Estimates, from a fitted model

For each compound: ML-estimated C44 [GPa]; ML-estimated θ_D [kelvin]
Gd6Fe23 62 330
Nd0.6N0.4 (Im-3m, cubic) 18.1 275
BaNa2CuP2O8 25.0 392
Cr0.9Mn0.1 (Im-3m, cubic) 104 573
SmRh2PtGe 64 277
Zr0.74Ce0.26O2 68 492
Fe2C3 116 704
Sr(BrO3)2 17.0 257